These calculated values have been blurred a little, so none is exact.

Result for a Cu$_2$MgSiS$_4$(010)/monoclinic BiVO$_4$(110) heterostructure, approximate r²SCAN+rVV10 with HSE06 band edges level, VBO (Cu$_2$MgSiS$_4$ − BiVO$_4$): 1.2 eV.
For the matlockite-structured LaOBr(001)–Cr(110) interface (remark: this method failed a lab check: a work of adhesion's change between two substrates), the work of separation expected from approximate r²SCAN+rVV10 is 0.57 J/m2.
Next is LiO(10$\bar{1}$0) with a TiAl(101) overlayer (remark: this method failed a lab check: work of separation), where approximate r²SCAN+rVV10 puts the work of separation at 6.0 J/m2.
In this work, the binding energy of the complex (neutral defects, energy released on pairing) for a substitutional fluorine impurity at the nitrogen site complexed with a substitutional sulfur impurity at the nitrogen site in α-GaN at the approximate HSE06 level is 0.57 eV.
Density functional theory with approximate HSE06 puts the binding energy of the complex ((H$_{i}$-H$_{i}$) (q = 0) formed from H$_{i}$ (q = 0) + H$_{i}$ (q = 0), energy released on pairing) for a hydrogen interstitial complexed with a hydrogen interstitial in zincblende BN at about 3.46 eV.
The approximate r²SCAN (0 0 1) in-plane migration barrier for Cu$_{i}$ migration in corundum Al$_2$O$_3$ (#167, singly positive) is about 2.0 eV.
The approximate HSE06 result for the binding energy of the complex (neutral defects, energy released on pairing) of a substitutional zinc impurity complexed with a lithium interstitial in diamond cubic Si (#227) is about 2.14 eV.
The predicted binding energy of the complex (E$_F$ = E$_v$ + E$_g$/2, energy released on pairing) for a substitutional scandium impurity at the silicon site complexed with a vacant silicon site in 4H-SiC (remark: Sc_Si–v_Si(-1) can rearrange into a lower defect; Sc_Si–v_Si can rearrange into a lower defect; v_Si can rearrange into a lower defect), using approximate HSE06, is about -0.26 eV.
